Estimates for ideal, clean interfaces

film of AgMg(110) on SrMoO4(112) (scheelite type) | ML-r2SCAN+rVV10 (remark: this method failed a lab check: a work of adhesion's change between two substrates) | work of separation 0.74 J/m²
Cmcm LaRh(111) on P4/mmm CoPt(100) | ML-r2SCAN+rVV10 | work of separation 3.47 J/m²
film of AgMg(110) on ReO3(110) (rhenium trioxide type) | ML-r2SCAN+rVV10 (remark: this method has passed no lab check, and failed one on pairs that react) | work of separation 1.57 J/m²
Ni(100) on top of NiGe(011) | ML-r2SCAN+rVV10 | work of separation 3.16 J/m²
P63/mmc Mg(10-10) on Fm-3m SrF2(111) | ML-r2SCAN+rVV10 (remark: this method failed a lab check: work of separation) | work of separation 0.39 J/m²
Fm-3m Ir(111) on Fm-3m ScAs(100) | ML-r2SCAN+rVV10 | work of separation 2.84 J/m²
I4/mmm Gd2BiO2(001) on Fm-3m K2SnCl6(110) | ML-r2SCAN+rVV10 (remark: this method failed a lab check: work of separation) | work of separation 2.23 J/m²
Rh2P(110) on top of NaMgF3(010) | ML-r2SCAN+rVV10 (remark: this method failed a lab check: work of separation) | work of separation 0.5 J/m²
Pm-3m TiRe(110) on I4/m Hf5Te4(100) | ML-r2SCAN+rVV10 | work of separation 2.16 J/m²
NbO(100) on top of Li3Sb(100) | ML-r2SCAN+rVV10 (remark: this method failed a lab check: work of separation) | work of separation 1.37 J/m²
Cr2AlC(0001) on top of NiSi(001) | ML-r2SCAN+rVV10 | work of separation 4.45 J/m²
Fm-3m LiCl(100) on P21/c NdS2(100) | ML-r2SCAN+rVV10 | work of separation 0.42 J/m²